{"formula": "Mg4Te7", "sg": "R3m", "xc": "ML-r2SCAN and r2SCAN+rVV10", "optical dielectric constant": 10.1}